A fitted model's guesses for possibly hypothetical materials (not first-principles results):

We ran ML-r²SCAN+rVV10 on Cu(001)/TiB(101) (FeB structure) (remark: this method failed a lab check) and found that its work of interfacial separation per unit area is 3.54 J m⁻². When Hf(0001)/In₂O₃(110) (bixbyite structure) is calculated with ML-r²SCAN+rVV10 (remark: this method failed a lab check), the work of interfacial separation per unit area is 3.97 J m⁻². When W(110)/WO₃(010) (monoclinic tungsten trioxide structure) is calculated with ML-r²SCAN+rVV10 (remark: this method failed a lab check), the work of interfacial separation per unit area is 1.76 J m⁻². When W(110)/KCl(001) (rock salt structure) is calculated with ML-r²SCAN+rVV10 (remark: this method failed a lab check), the work of interfacial separation per unit area is 0.41 J m⁻². We ran ML-r²SCAN+rVV10 on Cu₃Au(111)/OsB₂(210) (ruthenium diboride structure) (remark: this method failed a lab check) and found that its work of interfacial separation per unit area is 2.87 J m⁻². When La(111) on LaAlO3(10−10) (rhombohedral perovskite structure) is calculated with ML-r²SCAN+rVV10 (remark: this method failed a lab check), the work of interfacial separation per unit area is 1.55 J m⁻². We ran ML-r²SCAN+rVV10 on Fe(110)/Zr-terminated SrZrO₃(010) (orthorhombic perovskite structure) (remark: this method failed a lab check) and found that its work of interfacial separation per unit area is 1.66 J m⁻². When Sn(100)/BaO-terminated BaTiO₃(001) (cubic perovskite structure) is calculated with ML-r²SCAN+rVV10 (remark: this method failed a lab check), the work of interfacial separation per unit area is 0.49 J m⁻².